Task: estimate the ML-r²SCAN result for CaCuAsO$_4$ (Imma).
Answer: low-frequency dielectric constant 10.1

Task: estimate the ML-r2SCAN+rVV10 with HSE06 band edges result for Zn(0001) on BeO(10−10) (wurtzite structure).
Answer: E$_c$ − E$_F$ at the interface 4.86 eV

Task: estimate the ML model of the study of adsorption in HSE06 (starting from r2SCAN's structures) result for Pd$_8$H$_7$Ga$_3$(331) (Cmmm).
Answer: HSE06 adsorption energy of O 0.62 eV

Q: What does ML-RPBE give for the (101) surface of Ba2CoO3 (Pnma)?
A: The RPBE adsorption energy of CO is -0.68 eV.